Values estimated by a neural network for real and hypothetical materials (not first-principles results)

With ML-r2SCAN+rVV10, we obtain for WC(10$\bar{1}$1) on a K(110) substrate, fit 2 (remark: this method failed a lab check) an ideal work of separation of 1.1 J m-2.

With ML-r2SCAN with HSE06 band edges, we obtain for a F-for-O substitution (F$_\text{O}$) in Cd$_2$HgO$_3$ in R$\bar{3}$m (remark: further charges may be stable) an E(+/0) - E$_{VBM}$ of 1.3 eV.

Calculations on amorphous Zr57Hf22La21 oxide with ML-r2SCAN meta-GGA (remark: a learned potential made the glass) yield an ε(0) of 23.

With ML-HSE06 hybrid DFT, we obtain for Sb on O's site in BaTi4O9 in Pmmn (remark: further charges may be stable) an E(+/0) - E$_{VBM}$ of 3.3 eV.